These calculated values have been blurred a little, so none is exact

anatase (titanium(IV) oxide), Mg-on-Ti substitution | approximate HSE (remark: the host may rearrange around Mg_Ti(+1)) | Ec − ε(+/0) 2.75 eV
2H-WSe2 (P63/mmc), N on Se's site next to Re on W's site | approximate HSE (remark: at or just beyond a band edge in HSE06) | Ec − ε(+/0) 1.2 eV
beta-gallium sesquioxide (C2/m, monoclinic), complex formed by a Si-on-Ga substitution and an O vacancy | approximate HSE (remark: Si_Ga–v_O(+3) has rearranged away from the named sites) | Ec − ε(3+/+) 0.92 eV
4H-carborundum, complex formed by a Cl-on-C substitution and a native C interstitial | approximate HSE (remark: Cl_C–C_i(0) has rearranged away from the named sites; Cl_C–C_i(-1) has rearranged away from the named sites) | Ec − ε(0/−) 0.16 eV
zircon (ZrSiO₄), complex formed by a N-on-O substitution and a P-on-Si substitution | approximate HSE (remark: N_O–P_Si(+6) may not be converged; N_O–P_Si(+5) may not be converged; the host may rearrange around N_O–P_Si(+5)) | Ec − ε(6+/5+) 6.18 eV